At the ML-DFT (r2SCAN) level, FeOsV2P2 (P-4m2) shows a B0 of 245 GPa.